Formula	Symmetry	System	Theory	Electron work function [eV]
BaRh11Pd	C2/m	(041) surface	ML-r2SCAN	4.0